Machine-learning estimates, not calculations

Q: What does estimated r2SCAN+rVV10 give for the orthorhombic ScGe(001)/orthorhombic BaSiN2(010) interface (remark: this method failed a lab check: work of separation)?
A: The W_sep is 0.6 J m-2.

Q: What does estimated r2SCAN+rVV10 give for Fm-3m ZrN(100) on I4/mcm Ir3Si(001)?
A: The W_sep is 3.6 J m-2.

Task: estimate the estimated r2SCAN+rVV10 result for the hexagonal Ti(0001)/cubic LaRu2(110) interface.
Answer: W_sep 4.7 J m-2

Q: What does estimated r2SCAN+rVV10 give for the monoclinic Pt5Se4(001)/cubic CdTe(110) interface (remark: this method failed a lab check: work of separation)?
A: The W_sep is 0.8 J m-2.

Task: estimate the estimated r2SCAN+rVV10 result for the bcc W(110)/trigonal La2O3(0001) interface (remark: this method failed a lab check: work of separation).
Answer: W_sep 1.6 J m-2

Q: What does estimated r2SCAN+rVV10 give for the trigonal Sc2C(01-11)/tetragonal CsN3(101) interface (remark: this method failed a lab check: work of separation)?
A: The W_sep is 1 J m-2.

Q: What does estimated r2SCAN+rVV10 give for the cubic ScS(100)/bcc Ta(110) interface?
A: The W_sep is 2.3 J m-2.

Task: estimate the estimated r2SCAN+rVV10 result for the orthorhombic SrRuO3(010)/cubic SrTiO3(100) interface (remark: this method failed a lab check: work of separation).
Answer: W_sep 3.1 J m-2

Task: estimate the estimated r2SCAN+rVV10 result for the CrB-type NiB(010)/trigonal PtS2(0001) interface (remark: this method failed a lab check: work of separation).
Answer: W_sep 1.3 J m-2

Task: estimate the estimated r2SCAN+rVV10 result for R-3m Y2C(0001) on C2/c ZnSiO3(110) (remark: this method failed a lab check: work of separation).
Answer: W_sep 2.7 J m-2

Task: estimate the estimated r2SCAN+rVV10 result for the orthorhombic Ba3P4(110)/cubic GaP(100) interface.
Answer: W_sep 0.8 J m-2

Q: What does estimated r2SCAN+rVV10 give for the cuprite Cu2O(111)/cubic Si(110) interface?
A: The W_sep is 2.5 J m-2.

Task: estimate the estimated r2SCAN+rVV10 result for the cubic ZrRu(100)/tetragonal WSi2(101) interface.
Answer: W_sep 5 J m-2

Q: What does estimated r2SCAN+rVV10 give for the orthorhombic Ir2Si(001)/hexagonal V2AlC(10-10) interface?
A: The W_sep is 2.9 J m-2.

Q: What does estimated r2SCAN+rVV10 give for the tetragonal MoSi2(110)/cubic Nb3Sn(111) interface?
A: The W_sep is 4.1 J m-2.

Q: What does estimated r2SCAN+rVV10 give for the P-AuBr(001)/tetragonal SnO(001) interface?
A: The W_sep is 0.2 J m-2.